Neural-network predictions:

| compound | space group | method | index of refraction at 589 nm |
|---|---|---|---|
| NaAlO2 | #141 | an ML model of an independent-particle absorption spectrum (r²SCAN, shifted to HSE06's gap) | 1.67 |
| YPtAsO6 | P312 | ML-r²SCAN shifted to the HSE06 gap | 2.15 |
| CsGd3AgIr3I20 | #2 | ML-r²SCAN+rVV10 shifted to the HSE06 gap | 2.55 |
| ZrSnGeO6 | Cccm | ML-r²SCAN+U shifted to the HSE06 gap | 2.03 |
| Yb2Co(SO4)2(TeO3)2 | #2 | ML-r²SCAN shifted to the HSE06 gap | 1.79 |
| NaNb(PO4)2 | #15 | ML-r²SCAN shifted to the HSE06 gap | 1.80 |
| Na3GaCo3Sn2F18 | #15 | ML-r²SCAN shifted to the HSE06 gap | 1.55 |
| C8H14CaCl2N6O4 | #2 | ML-r²SCAN+rVV10 shifted to the HSE06 gap | 1.71 |